{"formula": "amorphous Ge34Si7Se59", "xc": "ML-r2SCAN+D3", "remark": "a learned potential made the glass", "predicted gap without tail states [eV]": 1.72}